According to ML-DFT-r2SCAN, orthorhombic CsSc2F7 (Cmmm) has an E_f of -3.92 eV/atom. At the ML-DFT-r2SCAN level, Mo solute in hcp Co at 800 K shows an intergranular segregation free energy of -0.25 eV. According to ML-HSE06 + SOC, the interface of InGaSb (In content 18.75%) with InAlSb (In content 25%), coherently strained to (110)-oriented In0.6875Al0.3125Sb (remark: this method failed a lab check) has a conduction band discontinuity ΔEc (positive if higher in the second layer) of 0.92 eV. According to ML-r2SCAN+rVV10 with HSE06 band edges, SnSe monolayer on a Td-MoTe2 electrode (remark: this method failed a lab check) has an Ec − EF at the interface of 1.36 eV. According to ML-r2SCAN+rVV10, a V_Te^0 center in orthorhombic Sc2InTe4 (Cmcm) (Te-rich) has a defect formation energy of 1.72 eV. At the ML-DFT-r2SCAN level, Ni8P (C2/m) shows a bulk modulus B of 219 GPa. At the ML-RPBE level, the (001) surface of monoclinic Zr4Mn4BrClO (C2/m) shows a DFT-RPBE adsorption energy E_ads of H of -0.44 eV. At the ML-r2SCAN+rVV10 level, NiMnSb(110) deposited on TaRu(101) (remark: this method failed a lab check) shows a separation work of 3.49 J/m^2. According to ML-r2SCAN+rVV10 with HSE06 band edges, MoSe2 monolayer on a RuO2(110) electrode (remark: this method failed a lab check) has an Ec − EF at the interface of 1.40 eV. At the ML-DFT-HSE06 level, the (001) surface of C4H12N6O3 (P-1) (from the bulk band edges) shows an ionization potential (IP) of 6.61 eV. According to ML-r2SCAN+rVV10, cubic Tb3Cu3Sb4 (I-43d) (remark: 4f levels left out) has an estimated bandgap of 0.45 eV. At the ML-r2SCAN+rVV10 level, CsGa(SeO4)2 (P-3) shows a shear modulus of elasticity of 24.7 GPa. At the ML-r2SCAN and r2SCAN+rVV10 level, CsPt2S3 (R-3m) shows a static dielectric constant ε0 of 9.6. At the ML-r2SCAN with HSE06's shift level, a-Si0.66B0.34OxNy (N/(N+O) = 0.22) (remark: a learned potential made the glass; this method failed a lab check) shows an estimated optical band gap (Tauc) of 5.71 eV. At the ML-r2SCAN+rVV10 level, a-C0.73H0.21Si0.06 (ρ = 2.274 g/cm³) (remark: a learned potential made the glass) shows a ΔEf of 0.37 eV/atom. According to ML-r2SCAN+rVV10, tetragonal Ba6Ag2Ga (I41/a) has an E_f of -0.18 eV/atom. According to ML-r2SCAN+rVV10, orthorhombic Y2TeS2 (Immm) has an average electron effective mass of 0.51 mₑ. At the ML-DFT-r2SCAN level, monoclinic Sr2Mg3ZnIn2Ga4 (Pm) shows a shear modulus of elasticity of 31.2 GPa. According to ML-r2SCAN with HSE06's shift, a-Ag61Ge11S28 (remark: a learned potential made the glass; this method failed a lab check) has an estimated optical band gap (Tauc) of 1.22 eV. At the ML-r2SCAN+rVV10 level, monolayer PtSe2 on Sb(01-12) shows an unrelaxed W_sep of 0.39 J/m^2. At the ML-r2SCAN+rVV10 with HSE06 band edges level, Fm-3m NdSb(100) on Fm-3m RbI(100) (remark: this method failed a lab check; 4f levels left out) shows an Ec − EF at the interface of 1.72 eV. According to ML-DFT-HSE06, O on F's site in BaSr3F8 (Pm-3m) (remark: further charges may be stable) has a donor level (+/0) above Ev of 1.70 eV. According to ML-r2SCAN+rVV10, a-Ga0.32Zn0.24In0.25Sn0.19O1.475 (remark: a learned potential made the glass) has a Young's modulus (Y) of 111 GPa. According to ML-HSE06 + SOC, the interface of Al0.625Ga0.375As0.125P0.875 with GaAs, coherently strained to (110)-oriented Al0.375Ga0.625P (remark: this method failed a lab check) has a conduction band discontinuity ΔEc (positive if higher in the second layer) of 0.15 eV. At the ML-r2SCAN+rVV10 level, orthorhombic Si3B3As3H4N3 (Pmmn) shows an E_f of -0.52 eV/atom. At the ML-DFT-r2SCAN level, dilute-limit La incorporation in Al shows a solution energy relative to the elemental solute of 0.45 eV. According to ML-r2SCAN+rVV10, a-Hf0.5Al0.24Zr0.16Te0.1O1.88 (remark: a learned potential made the glass) has a density of 7.17 g/cm³. At the ML-DFT-r2SCAN level, Hf4Tl3V12C8S7 (Pmmm) shows an E_f of -0.91 eV/atom. According to ML-r2SCAN+rVV10, Ti2InN(0001) deposited on SrZnF4(001) (remark: this method failed a lab check) has a separation work of 2.32 J/m^2. At the ML-DFT-r2SCAN level, orthorhombic La2Ir3Pb5 (Ibam) shows a room-temperature resistivity of 142 uOhm cm. According to ML-r2SCAN+U, Mg14PdFeO16 (P4/mmm) has a hole effective mass of 4.1 mₑ. At the ML-DFT-r2SCAN level, orthorhombic Co2N (Pnnm) shows an average linear thermal expansion coefficient at 300 K of 13.5 10⁻⁶/K.